ML-r²SCAN+rVV10 predicts that Pnma BiF3(101) on F-43m InSb(110) (remark: this method failed a lab check) has a work of separation W$_{sep}$ of 0.51 J m-2. ML-r²SCAN+rVV10 predicts that the Pm-3m Cu$_3$Au (100)/P-3m1 SnSe$_2$ (0001) interface (remark: this method failed a lab check) has a work of separation W$_{sep}$ of 1.77 J m-2. ML-r²SCAN+rVV10 predicts that Fd-3m LaRu2(100) on Pm-3m SrGeO3(110) (remark: this method failed a lab check) has a work of separation W$_{sep}$ of 2.66 J m-2. ML-r²SCAN+rVV10 gives the P4$_2$/mnm MgSb$_2$O$_6$ (100)/Pm-3m LaAlO$_3$ (100) interface (remark: this method failed a lab check) a work of separation W$_{sep}$ of 2.04 J m-2. ML-r²SCAN+rVV10 gives the Pnma Co$_2$Si (001)/P4/mmm FePt (101) interface (remark: this method failed a lab check) a work of separation W$_{sep}$ of 4.06 J m-2. ML-r²SCAN+rVV10 predicts that Pm-3m MgPd(111) on Fm-3m SrO(100) (remark: this method failed a lab check) has a work of separation W$_{sep}$ of 1.11 J m-2. ML-r²SCAN+rVV10 gives the Fm-3m SnTe (100)/P-3m1 Ho$_2$O$_2$Se (0001) interface (remark: this method failed a lab check) a work of separation W$_{sep}$ of 0.47 J m-2. ML-r²SCAN+rVV10 gives I4/mcm Mo5Si3(110) on I-42d ZnSnAs2(100) (remark: this method failed a lab check) a work of separation W$_{sep}$ of 2.44 J m-2.